## O4 Pb1 Rb4 in #14, (100)-oriented surface
ML-r²SCAN+rVV10 results
isotropic part of the surface stress tensor (positive for tension): 0.32 N/m

## Bi1 Te1 Zr3 in #11, (001)-oriented surface
ML-r²SCAN+rVV10 results
isotropic part of the surface stress tensor (positive for tension): 0.54 N/m

## Nb2CrB2 in P4/mbm, (100) surface
ML-DFT (r2SCAN) results
isotropic part of the surface stress tensor (positive for tension): 2.76 N/m

## As2 Bi1 K1 S6 in #4, (10-1)-oriented surface
ML-DFT (r2SCAN) results
isotropic part of the surface stress tensor (positive for tension): 0.03 N/m

## Ba3 Ga5 In3 La4 in #164, (0001)-oriented surface
ML-DFT (r2SCAN) results
isotropic part of the surface stress tensor (positive for tension): 0.64 N/m

## Cu1 Ti1 Zn6 in #123, (111)-oriented surface
ML-DFT (r2SCAN) results
isotropic part of the surface stress tensor (positive for tension): 1.81 N/m

## Mg4RhCu in P4/mcc, (210) surface
ML-DFT (r2SCAN) results
isotropic part of the surface stress tensor (positive for tension): 0.70 N/m

## ScCoSn in P-62m, (10-10) surface
ML-DFT (r2SCAN) results
isotropic part of the surface stress tensor (positive for tension): 1.19 N/m

## RbHg in P-1, (101) surface
ML-DFT (r2SCAN) results
isotropic part of the surface stress tensor (positive for tension): 0.16 N/m

## Co1 Mn1 N2 in #4, (010)-oriented surface
ML-DFT (r2SCAN) results
isotropic part of the surface stress tensor (positive for tension): 0.78 N/m

## Lu2Ta2Ti4S8O7 in I41/a, (101) surface
ML-DFT (r2SCAN) results
isotropic part of the surface stress tensor (positive for tension): 1.03 N/m

## Rh1 Sn3 in #136, (100)-oriented surface
ML-DFT (r2SCAN) results
isotropic part of the surface stress tensor (positive for tension): 0.69 N/m